Approximate values: calculated results with some random noise added.

Next is interfacial Fe occupying Ga or In lattice sites in the In0.5Ga0.5P/GaAs(001) heterostructure (1.56×10¹⁴ per cm²), where approximate r2SCAN puts the partition energy (inside In0.5Ga0.5P less inside GaAs) at about -0.28 eV.
In approximate r2SCAN, the partition energy (inside Si0.5Ge0.5 less inside Si) associated with indium substituted for germanium or silicon at the interface of Si0.5Ge0.5 grown on Si(001) (1.69×10¹⁴ per cm²) (remark: the alloy is an ordered stand-in) is -0.38 eV.
Property: partition energy (inside Si0.5Ge0.5 less inside Si); system: boron substituted for germanium or silicon at the interface of Si0.5Ge0.5 grown on Si(001) (1.69×10¹⁴ per cm²) (remark: the alloy is an ordered stand-in); approximate HSE06 value: -0.22 eV.
For the partition energy (inside Si0.75Ge0.25 less inside Si) of aluminum substituted for germanium or silicon at the interface of Si0.75Ge0.25 grown on Si(001) (1.69×10¹⁴ per cm²) (remark: the alloy is an ordered stand-in), approximate HSE06 yields -0.15 eV.
